Machine-learning estimates, not calculations

When dihafnium silicide (101) (I4/mcm) grown on tungsten diphosphide (010) (Cmc2₁) is calculated with ML-r2SCAN+rVV10, the work of separation is 3.45 J/m². We ran ML-r2SCAN+rVV10 on Mo₃B₂(201) (P4/mbm) grown on silver phosphate (110) (P4̄3n) (remark: this method failed a lab check: work of separation) and found that its work of separation is 2.33 J/m². We ran ML-r2SCAN+rVV10 on CoSn(0001) (P6/mmm) grown on titanium(0001) (P6₃/mmc) and found that its work of separation is 5.11 J/m². When molybdenum mononitride (112̄0) (P6₃mc) grown on osmium diphosphide (010) (Pnnm) is calculated with ML-r2SCAN+rVV10 (remark: this method failed a lab check: work of separation), the work of separation is 2.98 J/m². We ran ML-r2SCAN+rVV10 on iridium monosilicide (010) (Pnma) grown on cobalt monosilicide (110) (P2₁3) and found that its work of separation is 3.16 J/m². We ran ML-r2SCAN+rVV10 on P21/m TaSe3(10-2) on Fm-3m Pb(110) and found that its work of separation is 0.7 J/m². We ran ML-r2SCAN+rVV10 on IrGe₄(101̄0) (P3₁21) grown on HoTl(100) (Pm3̄m) and found that its work of separation is 3.12 J/m². We ran ML-r2SCAN+rVV10 on trinickel diselenide (101̄1) (R32) grown on TiAlN₂(110) (P4/mmm) [rock salt (100)] and found that its work of separation is 1.41 J/m². When niobium digermanide (101̄0) (P6₂22) grown on strontium carbonate (101) (Pnma) is calculated with ML-r2SCAN+rVV10 (remark: this method failed a lab check: work of separation), the work of separation is 0.83 J/m². When CoSn(101̄0) (P6/mmm) grown on niobium(110) (Im3̄m) is calculated with ML-r2SCAN+rVV10, the work of separation is 3.59 J/m². When sodium bromide (110) (Fm3̄m) grown on magnesium aluminate (110) (Fd3̄m) is calculated with ML-r2SCAN+rVV10, the work of separation is 0.73 J/m². We ran ML-r2SCAN+rVV10 on TbMg(110) (Pm3̄m) grown on iron diphosphide (101) (Pnnm) (remark: this method failed a lab check: work of separation) and found that its work of separation is 3.21 J/m². We ran ML-r2SCAN+rVV10 on FeNi₃(111) (Pm3̄m) grown on Hf₃AlN(010) (Cmcm) and found that its work of separation is 4.47 J/m². When BiTi₈O₇(010) (Cmmm) grown on trititanium aluminide (0001) (P6₃/mmc) is calculated with ML-r2SCAN+rVV10, the work of separation is 2.76 J/m². When V₃Sn(111) (Pm3̄n) grown on Ti₂Se(110) (Pnnm) is calculated with ML-r2SCAN+rVV10, the work of separation is 3.95 J/m². We ran ML-r2SCAN+rVV10 on gallium(010)/Al-ended lithium aluminate (101) (remark: this method failed a lab check: a work of adhesion's change between two substrates) and found that its work of separation is 1.15 J/m². We ran ML-r2SCAN+rVV10 on R-3m Ti5Al2C3(0001) on R-3m Cs2O(10-14) (remark: this method failed a lab check: work of separation) and found that its work of separation is 2.06 J/m². When Pm-3m SrZrO3(100) on P-3m1 Ba5Nb4O15(0001) is calculated with ML-r2SCAN+rVV10, the work of separation is 0.93 J/m². When P63/mmc Ho(10-11) on I4/mcm CoSn2(100) is calculated with ML-r2SCAN+rVV10, the work of separation is 2.81 J/m². When silicon ditelluride (0001) (P3̄m1) grown on tungsten(100) (Im3̄m) is calculated with ML-r2SCAN+rVV10, the work of separation is 3.38 J/m². When RuAl₂(001) (Fddd) grown on zinc selenide (111)B (F4̄3m) is calculated with ML-r2SCAN+rVV10, the work of separation is 1.08 J/m². We ran ML-r2SCAN+rVV10 on YGe₃(001) (Cmcm) grown on zirconium(0001) (P6₃/mmc) and found that its work of separation is 3.09 J/m². We ran ML-r2SCAN+rVV10 on Fm-3m CoSi2(110) on Pnma Sr2Ge(100) (remark: this method failed a lab check: work of separation) and found that its work of separation is 1.59 J/m². We ran ML-r2SCAN+rVV10 on Ta₃AlC₂(0001) (P6₃/mmc) grown on barium fluoride (111) (Fm3̄m) (remark: this method failed a lab check: work of separation) and found that its work of separation is 0.78 J/m². When Pt₂B(0001) (P6₃/mmc) grown on yttrium disilicide (001) (I4₁/amd) is calculated with ML-r2SCAN+rVV10, the work of separation is 3.28 J/m². When PaIr₃(111) (Pm3̄m) grown on barium fluoride (111) (Fm3̄m) is calculated with ML-r2SCAN+rVV10 (remark: this method failed a lab check: work of separation), the work of separation is 0.93 J/m². When CaTi₂O₄(021) (Cmcm) grown on Co₂AlSi₂(011̄1) (P3̄m1) is calculated with ML-r2SCAN+rVV10, the work of separation is 3.02 J/m². When dimolybdenum carbide (101) (Pbcn) grown on calcium magnesium nitride (0001) (P3̄m1) is calculated with ML-r2SCAN+rVV10 (remark: this method failed a lab check: work of separation), the work of separation is 2.4 J/m². When YNi₂(100) (Fd3̄m) grown on VNi₃(001) (I4/mmm) is calculated with ML-r2SCAN+rVV10, the work of separation is 4.54 J/m². We ran ML-r2SCAN+rVV10 on yttrium sesquicarbide (100) (I4̄3d) grown on iridium(100) (Fm3̄m) and found that its work of separation is 3.63 J/m². When CuPd(110)/B-ended titanium diboride (0001) is calculated with ML-r2SCAN+rVV10 (remark: this method has passed no lab check, and failed one on pairs that react), the work of separation is 4.22 J/m². We ran ML-r2SCAN+rVV10 on Pm-3m TiRu(111) on P4/mmm TiAlN2(001) [rock salt (100)] and found that its work of separation is 3.3 J/m².